Estimates for ideal, clean interfaces

| Compound | Method | Remark | Work per unit area to separate the interface into two free surfaces [J/m2] |
|---|---|---|---|
| cubic NiAl(111)/cuprite Cu2O(111) | ML-estimated r²SCAN+rVV10 | this method failed a lab check: work of separation | 2.84 |